# Estimates from a network trained on simulations for possibly hypothetical materials (not simulated directly)

We ran ML-r²SCAN on Ba2PdGe (Amm2, orthorhombic) and found that its volume-normalized absorption cross section of a small nanosphere in water (400–700 nm) is 17.5 μm²/μm³. When Na4Zn2S5 (P-1, triclinic) is calculated with ML-r2SCAN+rVV10 shifted to the HSE06 gap, the Abbe no. is 15.9. We ran ML-r2SCAN+rVV10 and r2SCAN on Ca3SnTe4 (C2221, orthorhombic) and found that its electron effective mass including polaronic renormalisation is 0.398 m_0. We ran ML-r²SCAN on Ag5In (R32, rhombohedral) and found that its single-crystal elastic constant C13 is 69 GPa. We ran ML-r²SCAN on TiW3Si2 (P4mm, tetragonal) and found that its Re(ε) at 633 nm is 6.5. When RbSm(SiO3)2 (C2/c, monoclinic) is calculated with ML-r²SCAN, the valence-band density-of-states effective mass is 7.2 m_0. When BaSrNi2IrOsO12 (Cmmm, orthorhombic) is calculated with ML-HSE06, the predicted smallest direct gap is 1.02 eV. When CsRbCN2 (Cm) is calculated with ML-r2SCAN shifted to the HSE06 gap, the Abbe no. is 30.2.